Task: estimate the ML-r2SCAN+rVV10 result for F-43m YNiBi(110) on Fm-3m CaF2(111) (remark: this method failed a lab check).
Answer: work of separation 0.62 J/m2